Surrogate-model predictions

formula; method; remark; result
orthorhombic CaSnO3 (001)/orthorhombic LaScO3 (100); surrogate r²SCAN+rVV10; -; separation work 2.99 J m-2
cubic SrTl (100)/cubic ScPd3 (100); surrogate r²SCAN+rVV10; -; separation work 2.89 J m-2
cubic RuAl (110)/α-Ga (111); surrogate r²SCAN+rVV10; -; separation work 3.36 J m-2
cubic CoGa (111)/body-centered cubic Nb (111); surrogate r²SCAN+rVV10; -; separation work 4.67 J m-2
I-43d Y2C3(110) on Cmc21 BaMgF4(010); surrogate r²SCAN+rVV10; this method failed a lab check: work of separation; separation work 1.12 J m-2
cubic LaPb3 (111)/face-centered cubic Au (100); surrogate r²SCAN+rVV10; -; separation work 2.03 J m-2
hexagonal close-packed Os (0001)/orthorhombic MgSiN2 (100); surrogate r²SCAN+rVV10; this method failed a lab check: work of separation; separation work 2.48 J m-2
tetragonal Ba2Nb5O9 (001)/hexagonal CdSe (10-10); surrogate r²SCAN+rVV10; this method failed a lab check: work of separation; separation work 0.83 J m-2
cubic ScB12 (110)/orthorhombic ZrSi (001); surrogate r²SCAN+rVV10; -; separation work 3.29 J m-2
tetragonal FePt (001)/orthorhombic CoB (210); surrogate r²SCAN+rVV10; -; separation work 4.63 J m-2
face-centered cubic Pd (111)/hexagonal YGa2 (0001); surrogate r²SCAN+rVV10; -; separation work 4.15 J m-2
body-centered cubic V (110)/orthorhombic TlAgTe (001); surrogate r²SCAN+rVV10; this method failed a lab check: work of separation; separation work 2.04 J m-2
CuAu-I-type MnPt (110)/cubic Li2AgSb (110); surrogate r²SCAN+rVV10; this method failed a lab check: work of separation; separation work 2.2 J m-2
P63/mmc MnAs(10-10) on Fm-3m PbS(111); surrogate r²SCAN+rVV10; this method failed a lab check: work of separation; separation work 0.38 J m-2
orthorhombic Ag2SO4 (011)/cubic Cu3TaSe4 (110); surrogate r²SCAN+rVV10; -; separation work 0.9 J m-2
face-centered cubic Au (110)/rhombohedral B6P (10-11); surrogate r²SCAN+rVV10; this method failed a lab check: work of separation; separation work 3.75 J m-2
cubic NiAl (110)/face-centered cubic Ac (110); surrogate r²SCAN+rVV10; -; separation work 2.09 J m-2
rhombohedral GeSb2Te4 (0001)/zircon-type CaCrO4 (100); surrogate r²SCAN+rVV10; -; separation work 0.32 J m-2
hexagonal Pt2Ge (10-11)/cubic Sc3InN (110); surrogate r²SCAN+rVV10; -; separation work 3.77 J m-2
face-centered cubic Pt (100)/rhombohedral LaCuO2 (01-12); surrogate r²SCAN+rVV10; this method failed a lab check: work of separation; separation work 1.63 J m-2
β-Ta2N (10-10)/orthorhombic GeAsSe (001); surrogate r²SCAN+rVV10; this method failed a lab check: work of separation; separation work 2.41 J m-2
cubic Ba3SnO (110)/body-centered cubic Ta (100); surrogate r²SCAN+rVV10; -; separation work 1.27 J m-2
cubic K2PdCl6 (111)/rhombohedral KDyS2 (0001); surrogate r²SCAN+rVV10; -; separation work 0.47 J m-2
Fd-3m PrPt2(111) on Im-3m Nb(111); surrogate r²SCAN+rVV10; -; separation work 3.64 J m-2
D019 Ti3Al (0001)/cubic BaTe (100); surrogate r²SCAN+rVV10; this method failed a lab check: work of separation; separation work 1.27 J m-2
cubic ZnGa2O4 (100)/orthorhombic SrSnO3 (010); surrogate r²SCAN+rVV10; -; separation work 2.13 J m-2
orthorhombic Cu2SnTe3 (121)/body-centered tetragonal Pa (101); surrogate r²SCAN+rVV10; -; separation work 2.52 J m-2
Co(0001) on Na2O(110) (antifluorite structure); surrogate r²SCAN+rVV10; this method failed a lab check: a work of adhesion's change between two substrates; ideal work of separation (W_sep) 1.22 J m-2
cubic YIr2 (111)/L12 VRh3 (111); surrogate r²SCAN+rVV10; -; separation work 4.11 J m-2
Pm-3m BaZrO3(110) on Pca21 PtGeSe(010); surrogate r²SCAN+rVV10; -; separation work 0.53 J m-2
Y(0001) on KCl(110) (rock salt structure); surrogate r²SCAN+rVV10; this method failed a lab check: a work of adhesion's change between two substrates; ideal work of separation (W_sep) 0.7 J m-2
Pm-3m MgAg(110) on C2/m TaAs2(20-1); surrogate r²SCAN+rVV10; -; separation work 2.01 J m-2